formula & symmetry & system & method & remark & result \\
\hline
non-crystalline Ge₂₅Sb₂₉Se₁₄Si₉Te₂₃ & - & - & ML-r²SCAN+D3 & a learned potential made the glass & formation energy 0.0 eV/atom \\
NaNiPO₄(210) & P4₁22, No. 91 & - & ML-r²SCAN+U & - & VBM depth below vacuum 5.8 eV \\
Li₂BaSiO₄ & I4̄2m, No. 121 & - & ML-DFT-r2SCAN & - & average lattice thermal conductivity κL at 300 K without isotope scattering (Boltzmann transport equation, r2SCAN) 4 W/m-K \\
TaVGe2 & Pm & - & ML-DFT-r2SCAN & - & shear modulus μ 93 GPa \\
La₆UN₈(311) & Fm3̄m, No. 225 & - & ML-DFT-r2SCAN & - & VBM depth below vacuum 2.5 eV \\
AgInBi & Immm, No. 71 & - & ML-r²SCAN+rVV10 & - & ħω_p 6.5 eV \\
YPtPb & Cmcm & (130) surface & an ML model of the study of adsorption in HSE06+D4 (starting from r²SCAN's structures) & - & CH₃ adsorption energy (HSE06+D4) 0.5 eV \\
CaHf0.25Ti0.75O3/LaAl0.25Lu0.75O3 on YScO3(001) & - & - & an ML model of a dielectric-dependent hybrid + SOC & this method failed a lab check & ΔEc (LaAl₀.₂₅Lu₀.₇₅O₃ relative to CaHf₀.₂₅Ti₀.₇₅O₃) 3.0 eV \\
a-Mo₈₂P₁₈ & - & - & ML-DFT-r2SCAN & a learned potential made the glass & material density 9.1 g/cc \\
Pb4Hf3O10 & Imm2 & interstitial Pb & ML-DFT-HSE06 & further charges may be stable & (0/+) charge transition level above the VBM 2.9 eV \\
NaV₄Te₈ & P6̄2m, No. 189 & - & ML-r²SCAN+rVV10 & - & bulk elastic modulus 28 GPa \\
Zr₅Si₃–diamond(001) interface & - & - & ML-DFT-r2SCAN & - & interface energy 3.7 J m⁻² \\
Cd₀.₉₃₇₅Mg₀.₀₆₂₅S₀.₈₇₅Te₀.₁₂₅/Zn₀.₁₈₇₅Cd₀.₈₁₂₅S₀.₃₇₅Se₀.₆₂₅ heterostructure, (001) orientation, at the in-plane lattice constant of ZnS₀.₁₂₅Te₀.₈₇₅ & - & - & ML-HSE06 + SOC & this method failed a lab check & ΔEc (Zn₀.₁₈₇₅Cd₀.₈₁₂₅S₀.₃₇₅Se₀.₆₂₅ relative to Cd₀.₉₃₇₅Mg₀.₀₆₂₅S₀.₈₇₅Te₀.₁₂₅) -0.1 eV \\
amorphous Sb94Zr6 oxynitride with 17% N & - & - & ML-r²SCAN with HSE06's shift & a learned potential made the glass; this method failed a lab check & estimated Tauc bandgap Eg 3.1 eV \\
Mg3CdSe4 & P-43m & - & ML-r²SCAN+rVV10 & - & average linear thermal expansion coefficient at 300 K 5 ppm/°C \\
MnAgZn3 & P21/m & - & ML-DFT-r2SCAN & - & shear modulus μ 35 GPa \\
MnFe₄Al₅ & P4/mmm, No. 123 & - & ML-DFT-r2SCAN & - & ħω_p 2.9 eV \\
non-crystalline SiO₂/Ta₂O₅-doped HfO₂ (13.8 mol% SiO₂ and 6.4 mol% Ta₂O₅) & - & - & ML-DFT-r2SCAN & a learned potential made the glass & static relative permittivity 16 \\
monolayer Bi2Se3 on CuZn(110) & - & - & ML-r²SCAN+rVV10 & - & energy per unit area to separate the interface into unrelaxed slabs 1.0 J m⁻² \\
CeO₂(111) [Fm3̄m] on an Y₂BiO₂(001) [I4/mmm] substrate & - & - & ML-r²SCAN+rVV10 & this method failed a lab check & interface separation energy 2.7 J m⁻² \\
Y₂Pt₂In(001) & P4₂/mnm, No. 136 & - & an ML model of the study of adsorption in HSE06+D4 (starting from r²SCAN's structures) & - & HSE06+D4 adsorption energy of sulfur -2.8 eV \\
ZnS(110) [F4̄3m] on a Bi₂Te₂S(0001) [R3̄m] substrate & - & - & ML-r²SCAN+rVV10 & this method failed a lab check & interface separation energy 0.2 J m⁻² \\
HgSe/Al₀.₈₁₂₅Ga₀.₁₈₇₅As₀.₈₇₅P₀.₁₂₅ heterostructure, (001) orientation, at the in-plane lattice constant of Si₀.₅Ge₀.₅ & - & - & ML-HSE06 + SOC & this method failed a lab check & ΔEv (HgSe relative to Al₀.₈₁₂₅Ga₀.₁₈₇₅As₀.₈₇₅P₀.₁₂₅) 0.4 eV \\
In₀.₀₆₂₅Ga₀.₉₃₇₅N/In₀.₁₂₅Al₀.₅₆₂₅Ga₀.₃₁₂₅N heterostructure, (0001) orientation, at the in-plane lattice constant of GaN & - & - & ML-HSE06 + SOC & this method failed a lab check & ΔEv (In₀.₀₆₂₅Ga₀.₉₃₇₅N relative to In₀.₁₂₅Al₀.₅₆₂₅Ga₀.₃₁₂₅N) 0.3 eV \\